Estimates, from a fitted model

# ML-estimated Debye θ [K]; ML-estimated highest zone-centre phonon frequency [cm⁻¹]; ML-estimated enthalpy of formation [eV/atom]; ML-estimated atomic volume [Å^3]; ML-estimated coefficient of thermal conductivity [W/(m K)]
Fe0.97Ga0.03 457 315 0.00 11.9 52
Co0.67Mn0.33Fe2O4 518 661 -1.7 10.6 6.1
Pt4MgGe12 212 260 -0.31 18.3 8.9
HoSb3 194 159 -0.63 27 15.1
Ir3Nd4Se12 235 229 -1.3 22 1.42
V2Al20Sr 439 402 -0.17 17.2 14.1
Er5Ga3Ni2.25Ag0.75Ge4 306 252 -0.75 18.7 10.1
MgLa6In6 201 181 -0.57 31 1.47
SnZn2 250 158 -0.01 21 51
TaBi2 196 166 -0.03 25 8.4
Ho3As 220 179 -0.8 26 1.37
Ti20.4Sb5.7Ge1.95Si1.95 373 395 -0.64 17.4 8.2
NiAl2La 342 340 -0.58 19.7 19.1
V3Ni 484 326 -0.16 13.0 12.1
PtTaSb 242 201 -0.49 19.8 4.92
Ga2LaSi2 330 351 -0.51 21 29.3
Mo4.42Re0.58Si3 497 490 -0.38 14.1 12.5
Pd0.0015Ni0.0485ZrTe3 (No. 11) 184 220 -0.8 29 6.4
TaSe1.03Te0.97 169 264 -0.67 24 5.3
Nb2V4Fe2Co2Ag 375 331 -0.09 13.8 7.8
BiIrP 311 409 -0.38 19.4 9.7
Os2P 358 418 -0.16 13.5 17.1
SrCu2SnSe4 218 245 -0.8 25 0.86
PdTl2Ga 152 176 -0.22 22 19.6
Ce0.49Y0.51 162 149 -0.06 34 10.4
Pd2HfGe 212 186 -0.8 16.0 8.3
LaSi13 492 490 -0.09 19.3 21.4
AlPtTm (No. 189) 229 301 -1.2 18.8 16.8
Cr1.41Si0.59P 594 492 -0.47 12.8 5.6
Ti0.9Se0.1 360 325 -0.29 17.2 6.0
YNiPbO4 (I4/mmm) 338 628 -2.1 12.8 2.84
La21Sb3Pt10 168 157 -1.0 29 0.81